Estimates for ideal, clean interfaces

At the estimated r2SCAN+rVV10 level, the Ti₅Al₂C₃ (0001)/V₃B₄ (001) interface shows an ideal work of separation of 4.34 J/m2.
According to estimated r2SCAN+rVV10, Cd (0001)/Hf-terminated SrHfO₃ (101) (orthorhombic perovskite type) (remark: this method failed a lab check: a work of adhesion's change between two substrates) has an ideal work of separation of 0.69 J/m2.
At the estimated r2SCAN+rVV10 level, the TiC (100)/LiH (100) interface (remark: this method failed a lab check: work of separation) shows an ideal work of separation of 0.84 J/m2.
According to estimated r2SCAN+rVV10, the LaPt₂ (110)/Mo₃Si (110) interface has an ideal work of separation of 3.9 J/m2.
According to estimated r2SCAN+rVV10, the Al (110)/Si (110) interface (remark: this method failed a lab check: work of separation) has an ideal work of separation of 1.99 J/m2.
According to estimated r2SCAN+rVV10, Fm-3m LaMg3(111) on R-3c Ti2O3(0001) has an ideal work of separation of 2.61 J/m2.
At the estimated r2SCAN+rVV10 level, I4/mmm Ba4As2O(001) on Ia-3 Lu2O3(100) shows an ideal work of separation of 1.53 J/m2.
According to estimated r2SCAN+rVV10, Pm-3m TmAu(111) on Pm-3m BaSnO3(110) (remark: this method failed a lab check: work of separation) has an ideal work of separation of 2.83 J/m2.
At the estimated r2SCAN+rVV10 level, the AlB₂ (101̄2)/LiF (100) interface (remark: this method failed a lab check: work of separation) shows an ideal work of separation of 0.55 J/m2.
At the estimated r2SCAN+rVV10 level, the Y₅Si₃ (101̄0)/Cr₂AlC (101̄0) interface shows an ideal work of separation of 2.23 J/m2.
According to estimated r2SCAN+rVV10, Zn (0001)/B-terminated VB₂ (0001) (aluminium diboride type) (remark: this method has passed no lab check, and failed one on pairs that react) has an ideal work of separation of 1.79 J/m2.
At the estimated r2SCAN+rVV10 level, the Cr₃C₂ (001)/NbPd₃ (101) interface shows an ideal work of separation of 4.73 J/m2.
At the estimated r2SCAN+rVV10 level, the Nb₃B₄ (001)/Nb (110) interface shows an ideal work of separation of 4.23 J/m2.
According to estimated r2SCAN+rVV10, Zn(0001) on VSi2(11−21) (C40 structure) (remark: this method has passed no lab check, and failed one on pairs that react) has an ideal work of separation of 1.78 J/m2.
At the estimated r2SCAN+rVV10 level, the YSi (111)/Ge (110) interface (remark: this method failed a lab check: work of separation) shows an ideal work of separation of 1.96 J/m2.
According to estimated r2SCAN+rVV10, I-42m V3S(110) on Cmcm Nb2B3(111) has an ideal work of separation of 3.98 J/m2.
At the estimated r2SCAN+rVV10 level, the CoPt (101)/tetragonal YSi₂ (101) interface shows an ideal work of separation of 3.42 J/m2.
According to estimated r2SCAN+rVV10, Fm-3m Co2MnSi(111) on Cmcm ZrTe5(010) has an ideal work of separation of 1.86 J/m2.
At the estimated r2SCAN+rVV10 level, P4/mmm NbRu(101) on P63/mmc Nb2GaC(10-10) shows an ideal work of separation of 3.65 J/m2.
According to estimated r2SCAN+rVV10, the Ni (111)/Na₃P (101̄0) interface (remark: this method failed a lab check: work of separation) has an ideal work of separation of 1.32 J/m2.
At the estimated r2SCAN+rVV10 level, the SmRh (110)/LiPd (101̄0) interface shows an ideal work of separation of 3.02 J/m2.
At the estimated r2SCAN+rVV10 level, the InAs (110)/Ge₃N₄ (101̄0) interface shows an ideal work of separation of 1.53 J/m2.
According to estimated r2SCAN+rVV10, Re (0001)/YVO₄ (110) (zircon type) (remark: this method failed a lab check: a work of adhesion's change between two substrates) has an ideal work of separation of 1.14 J/m2.
According to estimated r2SCAN+rVV10, Imm2 Cu2SnTe3(010) on Pm-3m TiRu(100) has an ideal work of separation of 2.63 J/m2.
According to estimated r2SCAN+rVV10, the tetragonal ZrO₂ (101)/Rb₂PbCl₆ (111) interface has an ideal work of separation of 0.49 J/m2.
At the estimated r2SCAN+rVV10 level, the VTc (110)/TbZn (111) interface shows an ideal work of separation of 3.39 J/m2.
At the estimated r2SCAN+rVV10 level, the Na₃As (101̄0)/ε-GaSe (0001) interface shows an ideal work of separation of 0.25 J/m2.
According to estimated r2SCAN+rVV10, Mo (110)/WSi-terminated W₅Si₃ (110) (W5Si3 type) (remark: this method has passed no lab check, and failed one on pairs that react) has an ideal work of separation of 4.93 J/m2.
At the estimated r2SCAN+rVV10 level, the CaGe₂O₅ (010)/GeSe (100) interface shows an ideal work of separation of 0.38 J/m2.
At the estimated r2SCAN+rVV10 level, the Mg (101̄1)/Li₃PO₄ (101) interface (remark: this method failed a lab check: work of separation) shows an ideal work of separation of 0.61 J/m2.
According to estimated r2SCAN+rVV10, the WB (112)/MgPd (100) interface has an ideal work of separation of 3.72 J/m2.
According to estimated r2SCAN+rVV10, RuAl (110)/Ta-terminated TaN (101̄2) (tungsten carbide structure) (remark: this method has passed no lab check, and failed one on pairs that react) has an ideal work of separation of 4.17 J/m2.